Surrogate-model predictions

hexagonal Sr(0001) on a cubic K(100) substrate was studied in surrogate r2SCAN+rVV10, where its interfacial work of separation equals 0.36 J/m2.
rhombohedral GaGeTe(0001) on a cubic Y₂O₃(110) substrate was studied in surrogate r2SCAN+rVV10, where its interfacial work of separation equals 0.42 J/m2.
Within surrogate r2SCAN+rVV10, TaN(101̄0) (P6̄2m) on a tetragonal BiOCl(001) substrate (remark: this method failed a lab check: work of separation) is found to have an interfacial work of separation of 0.88 J/m2.
tetragonal Pd₄S(100) on a hexagonal MoN(101̄1) substrate was studied in surrogate r2SCAN+rVV10, where its interfacial work of separation equals 3.09 J/m2.
Within surrogate r2SCAN+rVV10, cubic Nb(100) on a tetragonal PbClF(001) substrate (remark: this method failed a lab check: work of separation) is found to have an interfacial work of separation of 1.36 J/m2.
Within surrogate r2SCAN+rVV10, P-3m1 Co2AlSi2(01-11) on F-43m ZnSe(110) (remark: this method failed a lab check: work of separation) is found to have an interfacial work of separation of 1.29 J/m2.
Within surrogate r2SCAN+rVV10, tetragonal BaAu₂O₄(112) on a cubic GaP(110) substrate is found to have an interfacial work of separation of 2.52 J/m2.
Within surrogate r2SCAN+rVV10, hexagonal VB₂(101̄1) on a cubic C(110) substrate (remark: this method failed a lab check: work of separation) is found to have an interfacial work of separation of 3.84 J/m2.
hexagonal WB₂(101̄2) on a cubic YZn(110) substrate was studied in surrogate r2SCAN+rVV10, where its interfacial work of separation equals 3.44 J/m2.
P4/mmm TiAlN2(001) [rock salt (100)] on Fm-3m NaI(100) was studied in surrogate r2SCAN+rVV10 (remark: this method failed a lab check: work of separation), where its interfacial work of separation equals 0.51 J/m2.
Within surrogate r2SCAN+rVV10, hexagonal ScB₂(112̄0) on a rhombohedral MnTiO₃(011̄2) substrate (remark: this method failed a lab check: work of separation) is found to have an interfacial work of separation of 2.44 J/m2.
Within surrogate r2SCAN+rVV10, cubic PrPt₂(110) on an orthorhombic GdGaO₃(001) substrate (remark: this method failed a lab check: work of separation) is found to have an interfacial work of separation of 2.15 J/m2.
I4/mmm MoSi2(101) on P213 RhSi(111) was studied in surrogate r2SCAN+rVV10, where its interfacial work of separation equals 3.88 J/m2.
F-43m ZnTe(110) on R-3m KDyS2(10-14) was studied in surrogate r2SCAN+rVV10, where its interfacial work of separation equals 0.39 J/m2.
Within surrogate r2SCAN+rVV10, orthorhombic Ag₃Sn(001) on an orthorhombic BeSiN₂(100) substrate (remark: this method failed a lab check: work of separation) is found to have an interfacial work of separation of 1.72 J/m2.
Within surrogate r2SCAN+rVV10, tetragonal CoSn₂(100) on a tetragonal Sr₂ZnN₂(110) substrate (remark: this method failed a lab check: work of separation) is found to have an interfacial work of separation of 1.06 J/m2.
cubic TiN(100) on an orthorhombic Pd₃B(110) substrate was studied in surrogate r2SCAN+rVV10, where its interfacial work of separation equals 1.88 J/m2.
Within surrogate r2SCAN+rVV10, Fm-3m Rh2P(100) on P-3m1 Ta2C(01-11) is found to have an interfacial work of separation of 5.18 J/m2.
Within surrogate r2SCAN+rVV10, hexagonal Si₃N₄(101̄0) on a cubic SrS(100) substrate is found to have an interfacial work of separation of 1.27 J/m2.
Sb(0001)/SnO₂(100) (rutile structure) was studied in surrogate r2SCAN+rVV10 (remark: this method failed a lab check: a work of adhesion's change between two substrates), where its interfacial work of separation equals 0.46 J/m2.
P4/mmm BaNb4O6(100) on Cmcm ZrSi(010) was studied in surrogate r2SCAN+rVV10, where its interfacial work of separation equals 2.43 J/m2.
tetragonal Nb₃B₂(100) on a tetragonal TbPO₄(110) substrate was studied in surrogate r2SCAN+rVV10 (remark: this method failed a lab check: work of separation), where its interfacial work of separation equals 1.56 J/m2.
orthorhombic Zr₂Se(010) on a hexagonal Sr₃GaN₃(0001) substrate was studied in surrogate r2SCAN+rVV10 (remark: this method failed a lab check: work of separation), where its interfacial work of separation equals 2.07 J/m2.
tetragonal In(110) on a cubic MgO(100) substrate was studied in surrogate r2SCAN+rVV10 (remark: this method failed a lab check: work of separation), where its interfacial work of separation equals 0.41 J/m2.